Learned estimates of DFT results for possibly hypothetical materials.

At the ML-r2SCAN with HSE06's shift level, a-In<sub>12</sub>Se<sub>80</sub>Sn<sub>8</sub> (remark: a learned potential made the glass; this method failed a lab check) shows a predicted Tauc gap of 1.2 eV.
According to ML-r2SCAN with HSE06's shift, amorphous La38Cu38Ta24 oxide (remark: a learned potential made the glass; this method failed a lab check) has a predicted Tauc gap of 4.2 eV.
According to ML-r2SCAN with HSE06's shift, amorphous Mg81Ni14B5 oxynitride with 33% N (remark: a learned potential made the glass; this method failed a lab check) has a predicted Tauc gap of 3.0 eV.
At the ML-r2SCAN with HSE06's shift level, a-SiLaCaO<sub>x</sub>N<sub>y</sub> (Si:La:Ca = 61:27:12, O:N = 66:34) (remark: a learned potential made the glass; this method failed a lab check) shows a predicted Tauc gap of 4.7 eV.
According to ML-r2SCAN with HSE06's shift, a-Si<sub>0.74</sub>Ti<sub>0.26</sub>O<sub>2</sub> (remark: a learned potential made the glass; this method failed a lab check) has a predicted Tauc gap of 4.9 eV.
According to ML-r2SCAN with HSE06's shift, amorphous Al52Si19Hf20Nb9 oxide (remark: a learned potential made the glass; this method failed a lab check) has a predicted Tauc gap of 4.6 eV.
According to ML-r2SCAN with HSE06's shift, a-Nb<sub>0.44</sub>Ge<sub>0.42</sub>Si<sub>0.11</sub>Al<sub>0.03</sub>O<sub>2.205</sub> (remark: a learned potential made the glass; this method failed a lab check) has a predicted Tauc gap of 4.6 eV.
At the ML-r2SCAN with HSE06's shift level, a-Ge<sub>0.77</sub>Ti<sub>0.14</sub>Nb<sub>0.09</sub>O<sub>2.045</sub> (remark: a learned potential made the glass; this method failed a lab check) shows a predicted Tauc gap of 4.9 eV.
At the ML-r2SCAN with HSE06's shift level, a-Nb<sub>0.6</sub>Ge<sub>0.28</sub>Ti<sub>0.12</sub>O<sub>2.3</sub> (remark: a learned potential made the glass; this method failed a lab check) shows a predicted Tauc gap of 4.3 eV.
According to ML-r2SCAN with HSE06's shift, amorphous Hf74Nb26 oxide (remark: a learned potential made the glass; this method failed a lab check) has a predicted Tauc gap of 4.4 eV.
According to ML-r2SCAN with HSE06's shift, amorphous Sn84In11Zr5 oxide (remark: a learned potential made the glass; this method failed a lab check) has a predicted Tauc gap of 2.3 eV.
At the ML-r2SCAN with HSE06's shift level, a-SiBYO<sub>x</sub>N<sub>y</sub> (Si:B:Y = 80:13:7, O:N = 47:53) (remark: a learned potential made the glass; this method failed a lab check) shows a predicted Tauc gap of 4.8 eV.
According to ML-r2SCAN with HSE06's shift, amorphous Sb23Si10Se67 (remark: a learned potential made the glass; this method failed a lab check) has a predicted Tauc gap of 1.6 eV.
At the ML-r2SCAN with HSE06's shift level, a-Ge<sub>16</sub>S<sub>23</sub>Sb<sub>29</sub>Te<sub>32</sub> (remark: a learned potential made the glass; this method failed a lab check) shows a predicted Tauc gap of 0.7 eV.
At the ML-r2SCAN with HSE06's shift level, a-Zr<sub>0.53</sub>Si<sub>0.3</sub>B<sub>0.17</sub>O<sub>1.915</sub> (remark: a learned potential made the glass; this method failed a lab check) shows a predicted Tauc gap of 5.4 eV.
At the ML-r2SCAN with HSE06's shift level, a-Zn<sub>0.4</sub>Al<sub>0.31</sub>Sn<sub>0.29</sub>O<sub>1.445</sub> (remark: a learned potential made the glass; this method failed a lab check) shows a predicted Tauc gap of 2.9 eV.